Surrogate-model predictions

Formula  Space group  Case  Method  Remark  Result
elemental silicon-I  -  K_i-Ag_Si  surrogate HSE06  shallow levels aren't counted  transition level ε(0/−) measured down from the CBM 0.33 eV
zinc blende ZnSe  -  Mo_Zn-Cl_Se  estimated HSE06  shallow levels aren't counted  transition level ε(3+/2+) measured down from the CBM 2.33 eV
carbon  Fd-3m, No. 227  Sn_C-Cl_C  estimated HSE06  shallow levels aren't counted  transition level ε(+/0) measured down from the CBM 2.32 eV
cubic yttrium(III) oxide  -  Sr_Y-Sr_Y  ML-predicted HSE06  shallow levels aren't counted  transition level ε(−/2−) measured down from the CBM 4.69 eV
wurtzite zinc(II) oxide  P63mc, No. 186  F_i-Co_i  surrogate HSE06  shallow levels aren't counted  transition level ε(2+/+) measured down from the CBM 1.89 eV
wurtzite gallium(III) nitride  P63mc, No. 186  Na_i-Ag_Ga  ML-estimated HSE06  shallow levels aren't counted  transition level ε(0/−) measured down from the CBM 2.16 eV
rhombohedral perovskite lanthanum aluminum oxide  -  Mn_i-Ga_La  estimated HSE06  shallow levels aren't counted  transition level ε(3+/2+) measured down from the CBM 3.45 eV
HfZrO4  Pc  Ge on Zr's site next to P on O's site, an ordered alloy  ML-estimated HSE06  shallow levels aren't counted  transition level ε(+/−) measured down from the CBM 2.84 eV
theta-aluminium oxide  -  N_i-B_Al  ML-predicted HSE06  shallow levels aren't counted  transition level ε(0/−) measured down from the CBM 3.45 eV
alpha-quartz silicon dioxide  -  Zr_Si-Zn_Si  surrogate HSE06  shallow levels aren't counted  transition level ε(+/0) measured down from the CBM 7.66 eV
zinc-blende GaP  F-43m  C on Ga's site next to a vacancy of Ga  ML-estimated HSE06  shallow levels aren't counted  transition level ε(+/0) measured down from the CBM 2.19 eV
ferroelectric orthorhombic hafnium dioxide  -  Cu_Hf-C_O  ML-HSE06  shallow levels aren't counted  transition level ε(4+/3+) measured down from the CBM 4.19 eV
diamond-cubic germanium  -  Cu_i-Sb_Ge  estimated HSE06  shallow levels aren't counted  transition level ε(2+/0) measured down from the CBM 0.11 eV